Estimated by a model fitted to DFT

{"compound": "2H-MoS2", "space_group": "P63/mmc", "system": "Nb on Mo's site next to a vacancy of S", "method": "surrogate DFT-HSE06", "pair binding energy (p-type limit, E_F = E_v, positive if bound) [eV]": 0.06}
{"compound": "ordered Hf₀.₅Zr₀.₅O₂", "space_group": "Pc", "system": "N_{O}–Liᵢ pair, chemically ordered alloy", "method": "surrogate DFT-HSE06", "pair binding energy (N_{O}⁵⁺ + Liᵢ⁺ → (N_{O}-Liᵢ)⁶⁺, positive if bound) [eV]": -0.25}
{"compound": "zincblende GaAs", "space_group": "F4̄3m", "system": "Beᵢ–Hᵢ pair", "method": "ML-predicted DFT-HSE06", "pair binding energy (Beᵢ²⁺ + Hᵢ⁻ → (Beᵢ-Hᵢ)⁺, positive if bound) [eV]": 1.84}
{"compound": "α-quartz SiO₂", "system": "Kᵢ–Naᵢ pair", "method": "surrogate DFT-HSE06", "pair binding energy (E_F = E_v + E_g/2, positive if bound) [eV]": -0.96}
{"compound": "beta-Ga2O3", "space_group": "C2/m", "system": "Ga on O's site next to Mo on Ga's site", "method": "ML-DFT-HSE06", "pair binding energy (Ga_{O}³⁺ + Mo_{Ga}²⁺ → (Ga_{O}-Mo_{Ga})⁵⁺, positive if bound) [eV]": -1.29}
{"compound": "InGaZnO4", "space_group": "P2/m", "system": "Sc on Zn's site next to Ti on Ga's site, an ordered alloy", "method": "ML-DFT-HSE06", "pair binding energy (Sc_{Zn}⁺ + Ti_{Ga}⁺ → (Sc_{Zn}-Ti_{Ga})²⁺, positive if bound) [eV]": -0.21}
{"compound": "4H-SiC", "system": "C_{Si}–Cuᵢ pair", "method": "ML-DFT-HSE06", "pair binding energy (C_{Si}⁰ + Cuᵢ⁰ → (C_{Si}-Cuᵢ)⁰, positive if bound) [eV]": 1.55}
{"compound": "wurtzite GaN", "system": "Nb_{Ga}–Cᵢ pair", "method": "ML-estimated DFT-HSE06", "pair binding energy (Nb_{Ga}²⁺ + Cᵢ²⁺ → (Nb_{Ga}-Cᵢ)⁴⁺, positive if bound) [eV]": -1.73}
{"compound": "corundum (Al₂O₃)", "system": "Lu_{Al}–Cuᵢ pair", "method": "ML-estimated DFT-HSE06", "pair binding energy (n-type limit, E_F = E_c, positive if bound) [eV]": 0.86}
{"compound": "h-BN", "space_group": "P6₃/mmc", "system": "Al_{B}–Liᵢ pair", "method": "ML-estimated DFT-HSE06", "pair binding energy (Al_{B}⁰ + Liᵢ⁻ → (Al_{B}-Liᵢ)⁻, positive if bound) [eV]": 3.1}
{"compound": "C", "space_group": "Fd3̄m", "system": "P_{C}–Kᵢ pair", "method": "ML-DFT-HSE06", "pair binding energy (neutral pair from neutral constituents, positive if bound) [eV]": 1.08}
{"compound": "monoclinic ZrO₂", "space_group": "P2₁/c", "system": "Ba_{Zr}–La_{Zr} pair", "method": "surrogate DFT-HSE06", "pair binding energy (Ba_{Zr}⁰ + La_{Zr}⁻ → (Ba_{Zr}-La_{Zr})⁻, positive if bound) [eV]": 0.48}
{"compound": "ferroelectric orthorhombic HfO₂", "system": "Li_{Hf}–Si_{Hf} pair", "method": "ML-estimated DFT-HSE06", "pair binding energy (Li_{Hf}⁰ + Si_{Hf}⁺ → (Li_{Hf}-Si_{Hf})⁺, positive if bound) [eV]": 1.22}
{"compound": "wurtzite ZnO", "space_group": "P63mc", "system": "La on Zn's site next to Li on Zn's site", "method": "ML-predicted DFT-HSE06", "pair binding energy (n-type limit, E_F = E_c, positive if bound) [eV]": 0.64}
{"compound": "cubic In₂O₃", "system": "complex of a vacancy on the indium sublattice and a vanadium interstitial defect", "method": "ML-DFT-HSE06", "pair binding energy (E_F = E_v + E_g/2, positive if bound) [eV]": 3.21}
{"compound": "sinoite (Si₂N₂O)", "system": "Re_{Si}–S_{O} pair", "method": "surrogate DFT-HSE06", "pair binding energy (Re_{Si}²⁺ + S_{O}⁺ → (Re_{Si}-S_{O})³⁺, positive if bound) [eV]": 0.44}